Calculated results with some random noise added

We ran approximate r2SCAN on interstitial Sn atoms with charge 0 in Sc2O3 (Ia-3) (bixbyite) and found that its long-range migration barrier (in all three dimensions) is 2.48 eV.